Throughout this document, values are a machine-learned model's estimates of what the named functional would produce, not calculations or measurements. Some random noise has been added.

Question: For VIr3 (relaxed from COD 1538096) on Ge(001) with Sb at a site normally held by Ge at the interface (remark: an idealized interface), what is the best-site segregation energy in ML-estimated r2SCAN? Answer: about -0.93 eV.
If ML-estimated HSE06 is used for In on the W sublattice and one Se atom in place of a host S atom side by side in bulk 2H-WS2, the resulting pair binding energy (energy of the isolated neutral defects minus that of the neutral pair) is 0.44 eV.
With the ML-estimated HSE06 functional, the binding energy (drop in energy from two distant neutral defects to one neutral pair) for the Ni_i defect and a single Ru atom replacing Si side by side in Si works out to 1.7 eV.
The value we adopt for the ML-estimated r2SCAN interfacial dopant segregation energy of Be substituting for Si placed at the Ba-on-Si(001) interface (remark: an idealized interface) is about -1.4 eV.
ML-estimated HSE06 | the nearest-neighbour configuration of Mn occupying one Si site and a substitutional Te atom in silicon | neutral-state binding energy | 2.06 eV
With the ML-estimated r2SCAN functional, the interface segregation energy (lowest-energy interface site minus semiconductor bulk site) for an interface between Pt3Sn and Ge(110) containing the Mn interstitial (remark: an idealized interface) works out to -3.72 eV.
Result for zinc-blende BAs with one Pt atom in an interstitial position sitting right next to Ru occupying one B site, ML-estimated HSE06 level, binding energy (energy released when two neutral defects form a neutral pair): about 1.9 eV.
When the Nb/SiGe(110) interface with an extra Mo atom between lattice sites (remark: an idealized interface) is treated with ML-estimated r2SCAN, the dopant segregation energy (positive if the dopant prefers the semiconductor interior to every interface site) is -2.1 eV.
In the case of a layer of Pb(001) on a substrate of anti-rutile-type Ti2N(111) with Cl impurities at 4.2e14 cm⁻² sandwiched between them (remark: not checked against measurements), the interfacial work of separation (both surfaces relaxed, impurity retained by the one that binds it more strongly) from ML-estimated r2SCAN is 0.14 J/m².
Next is the Au(001)/rhenium diboride-type ReB2(10-10) interface after the addition of 6.2 O atoms per square nanometre (remark: this method has passed no lab check, and failed one on pairs that react), where ML-estimated r2SCAN+rVV10 puts the relaxed work of separation (impurity left on the energetically preferred surface) at 1.5 J/m2.
